compound & space group & functional & mean linear thermal expansion coefficient at 300 K from r2SCAN [×10⁻⁶ K⁻¹] \\
\hline
Y2WO6 & P2/c & ML-r2SCAN, quasi-harmonic to first order & 7.3 \\